crystal & functional & remark & ΔE$_{form}$ [eV per atom] \\
\hline
amorphous Te51Hf49 oxide & ML-r²SCAN+rVV10 & a learned potential made the glass & -2.35 \\
a-Se$_{77}$Si$_{13}$Sn$_{10}$ & ML-r²SCAN+rVV10 & a learned potential made the glass & -0.22 \\
a-Se$_{45}$Sb$_{35}$Ge$_{13}$In$_7$ & ML-r²SCAN+rVV10 & a learned potential made the glass & -0.15 \\
a-AlO$_{0.61}$N$_{0.59}$ & ML-r²SCAN+rVV10 & a learned potential made the glass & -2.24 \\
amorphous Si24Sb13Te63 & ML-r²SCAN+rVV10 & a learned potential made the glass & 0.01 \\
a-Sr$_{0.54}$Mg$_{0.46}$O$_{0.79}$N$_{0.14}$ & ML-r²SCAN+rVV10 & a learned potential made the glass & -2.51 \\
a-Te$_{46}$Ga$_{33}$Si$_{21}$ & ML-r²SCAN+rVV10 & a learned potential made the glass & -0.12 \\
a-SiO$_2$-HfO$_2$-ZrO$_2$ (37 mol% HfO$_2$ and 21 mol% ZrO$_2$, balance SiO$_2$) & ML-r²SCAN+rVV10 & a learned potential made the glass & -3.35 \\
a-Ga$_2$O$_3$-TiO$_2$ (molar ratio 37:63) & ML-r²SCAN+rVV10 & a learned potential made the glass & -2.66 \\
a-Fe$_{57}$P$_{25}$B$_{18}$ & ML-r²SCAN & a learned potential made the glass & -0.07 \\
amorphous Ge19As4S47Te30 & ML-r²SCAN+rVV10 & a learned potential made the glass & -0.11 \\
amorphous Ga$_2$O$_3$-doped SnO$_2$ (6.4 mol% Ga$_2$O$_3$) & ML-r²SCAN+rVV10 & a learned potential made the glass & -1.75 \\
amorphous Al75Hf12Zr10Si3 oxide & ML-r²SCAN+rVV10 & a learned potential made the glass & -3.33 \\
a-CaO-TeO$_2$-GeO$_2$ (molar ratio 65:26:9) & ML-r²SCAN+rVV10 & a learned potential made the glass & -2.48 \\
a-B$_{37}$Si$_{63}$ & ML-r²SCAN & a learned potential made the glass & 0.24 \\
amorphous Si22S51Se27 & ML-r²SCAN+rVV10 & a learned potential made the glass & -0.36 \\
amorphous Ta40Bi35Ca17Nb8 oxide & ML-r²SCAN+rVV10 & a learned potential made the glass & -2.59 \\
a-Ta$_2$O$_5$-ZrO$_2$-Y$_2$O$_3$-TeO$_2$ (molar ratio 30.2:36:13.7:20.1) & ML-r²SCAN+rVV10 & a learned potential made the glass & -3.09 \\
a-Mo$_{64}$Zr$_{18}$S$_{14}$N$_4$ & ML-r²SCAN & a learned potential made the glass & -0.17 \\
amorphous In60Ta40 oxide & ML-r²SCAN+rVV10 & a learned potential made the glass & -2.41 \\
a-Hf$_{0.45}$Y$_{0.32}$Al$_{0.23}$O$_{1.01}$N$_{0.48}$ & ML-r²SCAN+rVV10 & a learned potential made the glass & -2.98 \\
a-SiO$_2$-Al$_2$O$_3$-ZrO$_2$ (molar ratio 72.5:9.9:17.6) & ML-r²SCAN+rVV10 & a learned potential made the glass & -3.09 \\
a-C$_{55}$W$_{29}$B$_{11}$Si$_5$ & ML-r²SCAN & a learned potential made the glass & 0.27 \\
a-Nb$_2$O$_5$-SiO$_2$-TeO$_2$ (molar ratio 48.1:44.4:7.4) & ML-r²SCAN+rVV10 & a learned potential made the glass & -2.79 \\